Estimated by a model fitted to DFT

ML-estimated r2SCAN+rVV10 run on interface between CuPd (110) and Al-terminated Ti2AlC (0001) (remark: this method has passed no lab check, and failed one on pairs that react) finished: work of separation = 4 J/m^2